According to ML-r2SCAN with spin–orbit coupling, orthorhombic LiNaPbO₃ (Cmcm) has a spin-splitting energy ΔE (VB) of 0.0 meV.